These calculated values have been blurred a little, so none is exact

m-HfO2, titanium-lithium pair (Ti_Hf–Li_i)
functional: approximate hybrid DFT (HSE06)
complex binding energy for neutral pair from neutral constituents (energy released on pairing): 2.51 eV